Estimated by a model fitted to DFT

α-Al2O3 (R-3c), vacancy of Al next to interstitial Cr
functional: estimated HSE06
complex binding energy for Vac_{Al}²⁻ + Crᵢ³⁺ → (Vac_{Al}–Crᵢ)⁺ (positive = bound): 4.9 eV

hafnon (HfSiO₄), Se–Zn defect pair (Se_{O}–Zn_{Hf})
functional: surrogate HSE06
complex binding energy for Fermi level at the conduction band minimum (positive = bound): 0.4 eV

wurtzite AlN (P6₃mc, hexagonal), C–Y defect pair (C_{Al}–Y_{Al})
functional: estimated HSE06
complex binding energy for C_{Al}³⁻ + Y_{Al}⁰ → (C_{Al}–Y_{Al})³⁻ (positive = bound): 1.04 eV

B4 ZnO, Na–F defect pair (Na_{Zn}–Fᵢ)
functional: ML-HSE06
complex binding energy for Na_{Zn}⁻ + Fᵢ⁰ → (Na_{Zn}–Fᵢ)⁻ (positive = bound): 0.74 eV

cubic Sc₂O₃, Ge–Se defect pair (Ge_{Sc}–Se_{O})
functional: estimated HSE06
complex binding energy for Ge_{Sc}³⁻ + Se_{O}⁰ → (Ge_{Sc}–Se_{O})³⁻ (positive = bound): 1.06 eV

diamond cubic Si (Fd-3m), B on Si's site next to interstitial N
functional: surrogate HSE06
complex binding energy for B_{Si}⁻ + Nᵢ⁺ → (B_{Si}–Nᵢ)⁰ (positive = bound): 1.24 eV

α-quartz SiO₂ (P3₂21, trigonal), Nb–O defect pair (Nb_{Si}–Oᵢ)
functional: estimated HSE06
complex binding energy for Nb_{Si}⁺ + Oᵢ⁺ → (Nb_{Si}–Oᵢ)²⁺ (positive = bound): -0.54 eV

alpha-quartz GeO₂, Hf–Zr defect pair (Hf_{Ge}–Zr_{Ge})
functional: ML-HSE06
complex binding energy for Fermi level at the host's own trapped hole's level (positive = bound): 0.25 eV

bixbyite In₂O₃, Mn–Na defect pair (Mnᵢ–Naᵢ)
functional: ML-HSE06
complex binding energy for Fermi level at the host's own trapped hole's level (positive = bound): -1.48 eV

rutile SnO₂, Si–Si defect pair (Si_{Sn}–Si_{Sn})
functional: ML-HSE06
complex binding energy for Fermi level at the conduction band minimum (positive = bound): 0.27 eV

fluorite CaF₂, S–Te defect pair (S_{F}–Te_{F})
functional: estimated HSE06
complex binding energy for S_{F}⁰ + Te_{F}⁻ → (S_{F}–Te_{F})⁻ (positive = bound): 1.51 eV

4H-SiC (P6₃mc, hexagonal), Hf–O defect pair (Hf_{Si}–Oᵢ)
functional: estimated HSE06
complex binding energy for Fermi level at the conduction band minimum (positive = bound): 0.88 eV

o-HfO₂ (Pca2₁, orthorhombic), B–O defect pair (B_{Hf}–Oᵢ)
functional: ML-predicted HSE06
complex binding energy for Fermi level at the host's own trapped hole's level (positive = bound): 1.06 eV

monoclinic ZrO₂ (P2₁/c, monoclinic), Cl–Ni defect pair (Cl_{O}–Niᵢ)
functional: surrogate HSE06
complex binding energy for Cl_{O}⁺ + Niᵢ⁰ → (Cl_{O}–Niᵢ)⁺ (positive = bound): 0.37 eV

2H-MoS₂ (P6₃/mmc, hexagonal), Nb–Ti defect pair (Nb_{Mo}–Ti_{Mo})
functional: ML-predicted HSE06
complex binding energy for neutral defects (positive = bound): -0.05 eV

zinc-blende GaAs, Cd–vacancy defect pair (Cd_{Ga}–Vac_{Ga})
functional: ML-HSE06
complex binding energy for Cd_{Ga}⁻ + Vac_{Ga}⁰ + h⁺ → (Cd_{Ga}–Vac_{Ga})⁰ (positive = bound): 0.84 eV

monoclinic HfZrO₄ (Pc, monoclinic), Y–N defect pair (Y_{Hf}–Nᵢ), ordered arrangement of the alloy atoms
functional: surrogate HSE06
complex binding energy for Fermi level in the middle of the gap (positive = bound): 0.01 eV

beta-Ga₂O₃, S–O defect pair (S_{O}–Oᵢ)
functional: ML-estimated HSE06
complex binding energy for S_{O}²⁺ + Oᵢ⁰ → (S_{O}–Oᵢ)²⁺ (positive = bound): 2.15 eV

cubic Y₂O₃, Al–P defect pair (Al_{Y}–P_{Y})
functional: surrogate HSE06
complex binding energy for Al_{Y}⁻ + P_{Y}³⁻ → (Al_{Y}–P_{Y})⁴⁻ (positive = bound): 0.67 eV

α-Ge, K–Ni defect pair (Kᵢ–Niᵢ)
functional: ML-estimated HSE06
complex binding energy for Kᵢ⁺ + Niᵢ⁰ → (Kᵢ–Niᵢ)⁺ (positive = bound): 0.08 eV

Si2N2O (Cmc21), interstitial K next to interstitial K
functional: ML-HSE06
complex binding energy for neutral defects (positive = bound): 3.04 eV

cubic MgO (Fm3̄m, cubic), Ge–N defect pair (Ge_{Mg}–N_{O})
functional: ML-estimated HSE06
complex binding energy for neutral defects (positive = bound): 3.23 eV

CuAu-I ordered InGaAs2 (P-4m2), Ca on In's site next to Ca on In's site, an ordered alloy
functional: estimated HSE06
complex binding energy for Fermi level at the valence band maximum (positive = bound): -0.14 eV

C (Fd-3m), N on C's site next to O on C's site
functional: surrogate HSE06
complex binding energy for N_{C}⁰ + O_{C}⁰ → (N_{C}–O_{C})⁰ (positive = bound): 3.74 eV

β-Si3N4 (P63/m), Na on Si's site next to Ti on Si's site
functional: ML-HSE06
complex binding energy for Na_{Si}³⁻ + Ti_{Si}⁰ → (Na_{Si}–Ti_{Si})³⁻ (positive = bound): 0.42 eV

monoclinic InGaZnO₄ (P2/m, monoclinic), Nb–Si defect pair (Nb_{In}–Si_{Ga}), ordered arrangement of the alloy atoms
functional: estimated HSE06
complex binding energy for Nb_{In}²⁺ + Si_{Ga}⁺ → (Nb_{In}–Si_{Ga})³⁺ (positive = bound): -0.42 eV

ceria (CeO₂), B–Ga defect pair (B_{Ce}–Ga_{Ce})
functional: ML-estimated HSE06
complex binding energy for B_{Ce}⁺ + Ga_{Ce}⁺ → (B_{Ce}–Ga_{Ce})²⁺ (positive = bound): 1.13 eV

zinc-blende InP, Sn–O defect pair (Sn_{In}–Oᵢ)
functional: estimated HSE06
complex binding energy for Fermi level in the middle of the gap (positive = bound): 0.09 eV

rhombohedral perovskite LaAlO₃, In–Na defect pair (In_{Al}–Na_{Al})
functional: estimated HSE06
complex binding energy for neutral defects (positive = bound): 0.09 eV

zinc-blende SiGe, Hf–Sc defect pair (Hf_{Ge}–Sc_{Ge}), ordered arrangement of the alloy atoms
functional: ML-HSE06
complex binding energy for neutral defects (positive = bound): 0.13 eV